Estimated by a model fitted to DFT

ML-r²SCAN+rVV10 predicts that cubic HfRu(111)/hexagonal Ti2GaC(0001) has a work of interfacial separation of 4.6 J m⁻².

ML-r²SCAN+rVV10 gives trigonal Ta2C(01-11)/cubic NiSi2(110) a work of interfacial separation of 3 J m⁻².

ML-r²SCAN+rVV10 gives cubic ThGe(100)/TaN(10-10) (P-6m2) a work of interfacial separation of 1.8 J m⁻².

ML-r²SCAN+rVV10 gives cubic Ti3InN(111)/cubic CdS(110) (remark: this method failed a lab check: work of separation) a work of interfacial separation of 2.2 J m⁻².

ML-r²SCAN+rVV10 predicts that Pm-3m YbHg(110) on Fm-3m Rb2TeCl6(110) (remark: this method failed a lab check: work of separation) has a work of interfacial separation of 1.8 J m⁻².

ML-r²SCAN+rVV10 gives hexagonal Ti3Se4(10-10)/hexagonal Ti5Si3(10-10) a work of interfacial separation of 2.6 J m⁻².

ML-r²SCAN+rVV10 predicts that orthorhombic CaAg(010)/cubic Li3Sb(111) (remark: this method failed a lab check: work of separation) has a work of interfacial separation of 0.9 J m⁻².

ML-r²SCAN+rVV10 gives R-3m Pt3Te4(0001) on P63/mmc Tl(10-11) a work of interfacial separation of 0.7 J m⁻².